ML-r2SCAN+rVV10 with HSE06 band edges gives Mg3BN3 (10-12) [P63/mmc] on a SnF3 (100) [Fm-3m] substrate a hole barrier from Mg3BN3 into SnF3 of 1.69 eV.
ML-HSE06 hybrid DFT predicts that rhombohedral TlAsO3 in R-3, #148 has a predicted bandgap of 3.35 eV.
ML-r2SCAN+rVV10 gives ZnAs2 in Pna21 an αV/3 at 300 K of 7.7 ×10⁻⁶ K⁻¹.
ML-r2SCAN meta-GGA predicts that a single Ag ↔ Ca site swap in rhombohedral Al5Ag12Ca2 in R-3m, #166 (charge: 0) has an antisite pair formation energy (nearby sites) of 1.22 eV.
ML-r2SCAN meta-GGA predicts that hexagonal W4Zr9B in P63/mmc, #194 has a predicted bandgap of 0.00 eV.
ML-r2SCAN+rVV10 predicts that triclinic Sn3Ge2Bi2S8 in P-1, #2 (at 300 K) has a phonon thermal conductivity of the isotopically pure crystal of 0.85 W/(m K).
ML-r2SCAN meta-GGA predicts that Sr2Nb7O6N4 in I4/mmm has a bulk elastic modulus of 196 GPa.
ML-r2SCAN meta-GGA predicts that monoclinic CdTmCsSiTe4S4 in C2/m, #12 has an optical dielectric constant calculated with r2SCAN of 5.79.
ML-r2SCAN meta-GGA gives amorphous S47Hf34Al19 oxide (remark: a learned potential made the glass) a static dielectric constant of 7.6.
ML-r2SCAN meta-GGA predicts that hexagonal TiLa3As5 in P63/mcm, #193 has a bulk elastic modulus of 77 GPa.
ML-r2SCAN, quasi-harmonic to first order predicts that rhombohedral Zn15Nd2Ge2 in R-3m, #166 has a r2SCAN-calculated average linear thermal expansivity at T = 300 K of 19.1 ×10⁻⁶ K⁻¹.
ML-r2SCAN with HSE06 band edges predicts that a N interstitial (N_i) in monoclinic ZnBa2SbN in P21/m, #11 (remark: further charges may be stable) has a (+1/0) charge transition level above the VBM of 0.20 eV.
ML-r2SCAN+rVV10 with HSE06 band edges gives the Cd (0001)/YTaO4 (−111) interface an n-SBH of 1.37 eV.
an ML model of a learned potential gives glassy Al0.79Ta0.12Sc0.09O1.39N0.15 a density (d) of 3.93 g cm⁻³.
ML-r2SCAN+rVV10 predicts that Na2S (111) [Fm-3m] covered by Sm (0001) [P63/mmc] (remark: this method failed a lab check) has a work of separation of 0.56 J/m2.
ML-r2SCAN meta-GGA predicts that amorphous Ge36S30Hf34 (remark: a learned potential made the glass) has a static dielectric constant of 20.3.